Learned estimates of DFT results.

crystal  theory  remark  ΦBn [eV]
cubic PrH2(111) on top of cubic SrS(100)  ML-r2SCAN+rVV10 with HSE06 band edges  this method failed a lab check; 4f levels left out  0.33
tetragonal Mn3Ga(001) on top of hexagonal GaN(11-20)  ML-r2SCAN+rVV10 with HSE06 band edges  this method failed a lab check  1.05
Pm-3n W(110) on F-43m ScTeSb(110)  ML-r2SCAN+rVV10 with HSE06 band edges  this method failed a lab check  0.46
Cmcm CaAg(001) on F-43m TaRuSb(110)  ML-r2SCAN+rVV10 with HSE06 band edges  this method failed a lab check  0.65
Fm-3m Cu(100) on Pnma InSbS3(001)  ML-r2SCAN+rVV10 with HSE06 band edges  this method failed a lab check  0.35
tetragonal Ni3P(110) on top of monoclinic Ta2O5(100)  ML-r2SCAN+rVV10 with HSE06 band edges  this method failed a lab check  0.67
cubic Na(110) on top of orthorhombic Ca3Ti2O7(100)  ML-r2SCAN+rVV10 with HSE06 band edges  this method failed a lab check  0.42
orthorhombic CrB(010) on top of orthorhombic Bi2GeO5(100)  ML-r2SCAN+rVV10 with HSE06 band edges  this method failed a lab check  0.99
P6/mmm TaB2(0001) on Pnma SnSe(100)  ML-r2SCAN+rVV10 with HSE06 band edges  this method failed a lab check  0.06
orthorhombic TiGe2(010) on top of rhombohedral RbDyS2(0001)  ML-r2SCAN+rVV10 with HSE06 band edges  this method failed a lab check; 4f levels left out  2.90
cubic CoSi(110) on top of cubic Na2O(110)  ML-r2SCAN+rVV10 with HSE06 band edges  this method failed a lab check  0.25
hexagonal Er(10-10) on top of orthorhombic GeAsSe(001)  ML-r2SCAN+rVV10 with HSE06 band edges  this method failed a lab check; 4f levels left out  1.32